Task: estimate the ML-r²SCAN+rVV10 with HSE06 band edges result for a TiC(100) contact to monolayer PtS2 (remark: this method failed a lab check).
Answer: n-type Schottky barrier height 0.72 eV

Task: estimate the ML-r²SCAN+rVV10 with HSE06 band edges result for monolayer h-BN on ZrC(100) (remark: this method failed a lab check).
Answer: n-type Schottky barrier height 2.40 eV

Task: estimate the ML-r²SCAN+rVV10 with HSE06 band edges result for a Sb(01-12) contact to monolayer GaTe (remark: this method failed a lab check).
Answer: n-type Schottky barrier height 0.65 eV

Task: estimate the ML-r²SCAN+rVV10 with HSE06 band edges result for monolayer PdS2 on TiSe2 (remark: this method failed a lab check).
Answer: n-type Schottky barrier height 1.34 eV